Machine-learning estimates (not calculations)

According to ML-r²SCAN+rVV10, Ba2RhPdBi4 (Amm2) has a reflectance (450 nm) of 40.1 %.

At the ML-r²SCAN+rVV10, against HSE06's band edges level, interstitial Te in HgS (P3221) shows a defect's deepest level, from the nearer band edge of 0.85 eV.